Formula; Symmetry; Method; Remark; Result
Al0.8125Ga0.1875As0.75Sb0.25/Al0.4375In0.5625P heterojunction, pseudomorphic on GaAs(001); -; ML-HSE06+SOC; this method failed a lab check; conduction band offset ΔEc (positive if lower in Al0.8125Ga0.1875As0.75Sb0.25) 0.02 eV
Mg2HgSe3; I-4m2; ML-r2SCAN+rVV10; -; direction-averaged phonon thermal conductivity of the isotopically pure crystal at 300 K from the Boltzmann transport equation with r2SCAN 1.73 W m-1 K-1
Ag4Pb2F9; C2/c, no. 15; ML-HSE; -; estimated bandgap energy 0.23 eV
monolayer WSSe (S side down) on HfSiS; -; ML-r2SCAN+rVV10; -; unrelaxed W_sep 0.29 J/m^2
germanium in tungsten at 400 K; -; ML-r²SCAN; -; free energy of grain boundary segregation -1.52 eV
rhombohedral Zr3O (0001)/cubic CsPbF3 (100) interface; -; ML-r2SCAN+rVV10 with HSE06 band edges; this method failed a lab check; ΦBn 1.38 eV
amorphous As28Ge24Se38S10; -; ML-r2SCAN+D3; a learned potential made the glass; form. energy -0.08 eV/atom
GaLaTeO6; P-31c, no. 163; ML-r²SCAN; -; direction-averaged phonon thermal conductivity of the isotopically pure crystal at 300 K from the Boltzmann transport equation with r2SCAN 6.2 W m-1 K-1